According to ML-DFT-r2SCAN, Co3In27Y4 in P-3m1 has an estimated band gap of 0.0 eV.

According to ML-r2SCAN+rVV10 with HSE06 band edges, O at the Se position in K2Se (dipotassium selenide) in Fm-3m (remark: further charges may be stable) has a transition level above valence band (+1/0) of 0.7 eV.

According to ML-DFT-HSE06, the (11-3) surface plane of CoNdB5O10 in P2_1/c (from the bulk band edges) (remark: 4f levels left out) has an ionization energy of 7.2 eV.

According to ML-DFT-HSE06, S on K's site in KLaTe2 in R-3m (remark: further charges may be stable) has a transition level above valence band (+1/0) of 0.8 eV.

At the ML-DFT-r2SCAN level, the (011) surface plane of Ir5Ti3 in Amm2 shows a surface energy of 2.7 J/m2.

According to ML-DFT-r2SCAN, Y2Ni4AlGe3 in P-4m2 has an estimated band gap of 0.0 eV.

At the ML-r2SCAN+rVV10 level, InTl2RbBr4 in P2/m shows a shear modulus of 7 GPa.

At the ML-DFT-r2SCAN level, the vanadium–potassium anti-site defect pair in V2LuK3O8 in P-3m1 (charge: 0) shows an energy to exchange two nearby atoms of 5.3 eV.

According to ML-r2SCAN+rVV10, Ca2Cs3Cl7 in P1 has a hole mass of 9 m_e.

According to ML-r2SCAN+rVV10, SbTeSe glass (atomic ratio Sb:Te:Se = 19:62:19) (remark: a learned potential made the glass) has a Young's modulus of 20 GPa.

According to ML-DFT-r2SCAN, the (201) surface plane of Sc7MnSn8O24 in P-1 has an ionization energy of 4.9 eV.

At the ML-r2SCAN+rVV10 with HSE06 band edges level, a film of fcc Au(100) on rhombohedral NaInSe2(01-12) (remark: this method failed a lab check) shows an electron barrier of 0.3 eV.

According to an ML model of a dielectric-dependent hybrid + spin-orbit coupling, the LaxBi1−xScO3 (x = 0.5)–CaZrO3 heterointerface grown on KNO3(001) (remark: this method failed a lab check) has a hole barrier from the first layer into the second of 1.3 eV.

According to ML-r2SCAN+rVV10 with HSE06 band edges, P4/mmm CoPt(101) on P63/mmc BaNiO3(10-10) (remark: this method failed a lab check) has an electron barrier of 0.6 eV.

At the ML-DFT-r2SCAN level, CaB2C2 in I4/mcm shows a hole mass of 0.6 m_e.

At the ML-DFT-r2SCAN level, MnCr2Se2Te2 in F-43m (at 300 K) shows an isotopically pure lattice thermal conductivity of 7 W/(m K).

According to ML-r2SCAN with HSE06 band edges, Nb at the Si position in SiO2 (silicon(IV) oxide) in I-42d (remark: further charges may be stable) has a transition level above valence band (0/-1) of 6.7 eV.

According to ML-DFT-r2SCAN, Pb2BrClF2 in P4mm has an electronic permittivity by r2SCAN of 4.5.

At the ML-r2SCAN+U level, TaAl3O6 in P4/mmm shows a bulk modulus of 236 GPa.

According to an ML model of a dielectric-dependent hybrid + spin-orbit coupling, the NaTaO3–KNbxSb1−xO3 (x = 0.5) heterointerface grown on SrTiO3(001) (remark: this method failed a lab check) has an electron barrier from the first layer into the second of 0.3 eV.

According to ML-DFT-r2SCAN, CdRb2Si2Se2O4 in R3 has a static permittivity of 6.5.

At the ML model of the study of adsorption in HSE06+D4 (starting from r2SCAN+rVV10's structures) level, the (0001) surface of Tl2CaS2 in R-3m shows an adsorption energy of S by HSE06+D4 of 0.9 eV.

According to ML-DFT-HSE06, the (100) surface plane of P2O5 (phosphoric anhydride) in P4_2/m (from the bulk band edges) has an ionization energy of 11.1 eV.

According to ML-DFT-r2SCAN, AlRhMoCu in F-43m has an estimated band gap of 0.0 eV.

According to ML-DFT-r2SCAN, Te12MoP4Ir in I4/mcm has an energy of formation of 0.0 eV/atom.

At the ML-r2SCAN+rVV10 with HSE06 band edges level, Fd-3m Ca2Nb2O7(110) on P4mm BaTiO3(110) shows a valence offset (film less substrate) of 0.9 eV.

According to ML-DFT-r2SCAN, LiYSe2O8 in I-4 (temperature: 300 K) has an isotopically pure lattice thermal conductivity of 4 W/(m K).

According to ML-HSE06 + spin-orbit coupling, the Al0.375Ga0.625As0.875P0.125–GaAs1−xSbx (x = 0.0625) heterointerface grown on In0.0625Ga0.9375As(001) (remark: this method failed a lab check) has a hole barrier from the first layer into the second of -0.3 eV.

According to ML-DFT-r2SCAN, NiInY13La4 in P1 has an energy of formation of -0.1 eV/atom.

At the ML-DFT-r2SCAN level, Au2PdMg3Tc3 in P-62m shows an estimated band gap of 0.0 eV.

At the ML-DFT-r2SCAN level, Sr5Si3Ge2N10 in P-3m1 shows an estimated band gap of 2.1 eV.

At the ML-r2SCAN+rVV10 level, the (0001) surface plane of Sb3AsSe5Te in P3m1 shows a surface energy of 0.2 J/m2.